{"formula": "Rb2Pt3Se4", "sg": "Fmmm", "xc": "ML-r2SCAN+rVV10", "directionally averaged lattice thermal conductivity κ_l at room temperature for a monoisotopic composition (Peierls–Boltzmann equation, r2SCAN) [W m-1 K-1]": 1.65}